Approximate values from a learned model.

formula  space group  system  theory  remark  result
YSc6InS12  P2/c  -  ML-r2SCAN+rVV10  -  electron effective mass 0.9 m_e
orthorhombic AlGa₃Se₄  Pmm2, No. 25  gallium monovacancy, in the growth regime where the defect forms most readily  ML-r2SCAN with HSE06 band edges  further charges may be stable  formation energy with Fermi level in mid gap 1.3 eV
rhombohedral TaNa₃Se₃S  R3m, No. 160  -  ML-r2SCAN+rVV10  without LO-TO splitting  highest zone-center phonon 397 cm-1
1L MoSe₂ supported on ZrTe₂  -  -  ML-r2SCAN+rVV10 with HSE06 band edges  this method failed a lab check  electron barrier 1.2 eV
YAlₓLu₁₋ₓO₃ (x = 0.25)/LaAlₓSc₁₋ₓO₃ (x = 0.25) heterostructure on SrTiO₃(001)  -  -  an ML model of a dielectric-dependent hybrid + SOC  this method failed a lab check  hole barrier from the first layer into the second 0.4 eV
P4/mmm CuAu(101) on P42/nmc ZrO2(100)  -  -  ML-r2SCAN+rVV10  this method failed a lab check  work of separation 1.1 J/m²
Ta₃N₅(001)/InAs(110) interface  -  -  ML-r2SCAN+rVV10 with HSE06 band edges  -  valence offset (film less substrate) -1.0 eV
tetragonal W₄CuLa₄N₁₂  I4mm, No. 107  -  ML-r2SCAN  -  bulk modulus 187 GPa